ML estimates for known or invented materials (not first-principles results).

- interface of β-Al₁.₂₅In₀.₂₅Ga₀.₅O₃ with β-Al₀.₂₅In₀.₅Ga₁.₂₅O₃, pseudomorphic on β-Al₀.₅In₀.₂₅Ga₁.₂₅O₃(001): an ML model of a dielectric-dependent hybrid + spin-orbit coupling (remark: this method failed a lab check) conduction band offset of β-Al₀.₂₅In₀.₅Ga₁.₂₅O₃ with respect to β-Al₁.₂₅In₀.₂₅Ga₀.₅O₃ -0.81 eV